Surrogate-model predictions

ML-r²SCAN+rVV10 run on cubic Nb₃Sn(110)/monoclinic ScNbO₄(010) (remark: this method failed a lab check: work of separation) finished: work of separation W_sep = 1.85 J/m2
ML-r²SCAN+rVV10 run on tetragonal PbClF(001)/orthorhombic FeP₂(101) finished: work of separation W_sep = 0.59 J/m2
ML-r²SCAN+rVV10 run on cubic Au(100)/orthorhombic SrSn(111) finished: work of separation W_sep = 1.94 J/m2
ML-r²SCAN+rVV10 run on orthorhombic Ag₃Sn(001)/tetragonal TiAl₃(101) finished: work of separation W_sep = 2.37 J/m2
ML-r²SCAN+rVV10 run on orthorhombic InGaN₂(100) [wurtzite (11-20)]/tetragonal BaCu₂O₂(001) finished: work of separation W_sep = 2.31 J/m2
ML-r²SCAN+rVV10 run on cubic CdS(110)/orthorhombic CaB₂O₄(001) finished: work of separation W_sep = 0.45 J/m2
ML-r²SCAN+rVV10 run on rutile-structured TiO₂(101)/CuAu(101) interface (remark: this method failed a lab check: a work of adhesion's change between two substrates) finished: work of separation W_sep = 0.81 J/m2
ML-r²SCAN+rVV10 run on tetragonal PdHg(101)/orthorhombic FeSi₂(201) (remark: this method failed a lab check: work of separation) finished: work of separation W_sep = 2.52 J/m2
ML-r²SCAN+rVV10 run on MgO(001)/Tl(0001) interface (remark: this method failed a lab check: a work of adhesion's change between two substrates) finished: work of separation W_sep = 0.41 J/m2
ML-r²SCAN+rVV10 run on cubic ThRh₃(100)/monoclinic TaSb₂(201̄) finished: work of separation W_sep = 3.45 J/m2
ML-r²SCAN+rVV10 run on Fm-3m MgSe(100) on R-3m SrCN2(01-12) finished: work of separation W_sep = 0.8 J/m2
ML-r²SCAN+rVV10 run on SrMoO₄(001)/Fe(110) interface (remark: this method failed a lab check: a work of adhesion's change between two substrates) finished: work of separation W_sep = 1.18 J/m2